Properties predicted by machine learning for possibly hypothetical materials (not simulated directly):

Calculations on HfInYS4 (0 1 0) (Cmcm) (from the bulk band edges) with ML-HSE06 yield an IP of 5.35 eV.
With ML-r²SCAN+rVV10, we obtain for amorphous Sb48Ga30Sn22 oxide (remark: a learned potential made the glass) a dens. of 5.93 g/cm^3.
With ML-r²SCAN with HSE06 band edges, we obtain for Ni on Ge's site in Bi4Ge3O12 (I-43d) (remark: further charges may be stable) an acceptor ionization energy (-1/0) of 1.16 eV.
Calculations on InNb2Ti2S8 (Pmmm) with ML-r²SCAN yield a predicted band gap of 0.00 eV.